Estimated by a model fitted to DFT

We ran ML-r2SCAN+rVV10 on cubic scandium trialuminide (100) on rhombohedral copper aluminum oxide (01$\bar{1}$2) (remark: this method failed a lab check: work of separation) and found that its ideal work of separation is 1.66 J m⁻². We ran ML-r2SCAN+rVV10 on orthorhombic chromium monoboride (021) on cubic scandium trialuminide (111) and found that its ideal work of separation is 4.7 J m⁻².